Estimated by a model fitted to DFT

Sr4As2O(001)/Cu3NbS4(100) stack | surrogate r²SCAN+rVV10 | W_sep 1.09 J m-2
ZnSiO3(100)/trigonal Pr2O3(0001) stack | surrogate r²SCAN+rVV10 | W_sep 1.41 J m-2
Cu3Au(111)/B-type pentoxide-structured Nb2O5(110) stack | surrogate r²SCAN+rVV10 (remark: this method failed a lab check: a work of adhesion's change between two substrates) | W_sep 0.93 J m-2
ScPt(111)/NiMnSb(111) stack | surrogate r²SCAN+rVV10 | W_sep 3.11 J m-2
I4/mmm Gd2BiO2(101) on P42/mnm MoO2(101) | surrogate r²SCAN+rVV10 | W_sep 2.38 J m-2
Cu(111)/NaI(110) stack | surrogate r²SCAN+rVV10 (remark: this method failed a lab check: work of separation) | W_sep 0.58 J m-2
P4/mbm Mo3B2(100) on P4/mmm CoPt(001) | surrogate r²SCAN+rVV10 | W_sep 5.15 J m-2
Cmcm ZrSi2(010) on P-31m SrSb2O6(10-12) | surrogate r²SCAN+rVV10 (remark: this method failed a lab check: work of separation) | W_sep 2.79 J m-2
OsP2(010)/SnS2(0001) stack | surrogate r²SCAN+rVV10 | W_sep 0.12 J m-2
ScSe(100)/MgO2H2(0001) stack | surrogate r²SCAN+rVV10 (remark: this method failed a lab check: work of separation) | W_sep 0.3 J m-2
Pm-3m Ti3InN(100) on I4/mmm In(110) | surrogate r²SCAN+rVV10 | W_sep 2.18 J m-2
Ni(111)/rock salt-structured BaO(110) stack | surrogate r²SCAN+rVV10 (remark: this method failed a lab check: a work of adhesion's change between two substrates) | W_sep 1.28 J m-2
Pb2OClF(010)/YCuS2(100) stack | surrogate r²SCAN+rVV10 | W_sep 0.7 J m-2
Ce(111) on ZnO(10−10) (wurtzite structure) | surrogate r²SCAN+rVV10 (remark: this method failed a lab check: a work of adhesion's change between two substrates) | W_sep 2.04 J m-2
tetragonal MoO2(101)/V(110) stack | surrogate r²SCAN+rVV10 | W_sep 4.6 J m-2
TaTe2(20-1)/CuAu3(111) stack | surrogate r²SCAN+rVV10 | W_sep 0.92 J m-2